| Compound | Space group | Case | Method | Remark | Result |
|---|---|---|---|---|---|
| amorphous Hf0.72Sc0.21Bi0.07O1.86 | - | - | ML-r2SCAN+rVV10 | a learned potential made the glass | modulus of elasticity in tension 139 GPa |
| Ag2HgGeS4 | No. 31 | mercury antisite on the silver site (Hg_Ag) | ML-HSE06 | further charges may be stable | (+1/0) thermodynamic transition level above the valence band edge 1.32 eV |
| SrSnO3/Ba0.5Sr0.5Hf0.25Ti0.75O3 heterostructure on a (001) AgNbO3 substrate | - | - | an ML model of a dielectric-dependent hybrid + spin-orbit coupling | this method failed a lab check | CBM of Ba0.5Sr0.5Hf0.25Ti0.75O3 relative to SrSnO3 -0.26 eV |
| amorphous SiO2/HfO2 stack with an oxide layer whose cations are 75% indium and 25% cerium | - | - | ML-r²SCAN | a learned potential made the glass; this method failed a lab check; the HfO2 is largely crystalline | threshold voltage shift -0.244 V |